## glassy 81.3Ta₂O₅·13.1HfO₂·5.6Al₂O₃
ML-r2SCAN+rVV10 results
remark: a learned potential made the glass
formation energy: -3.08 eV per atom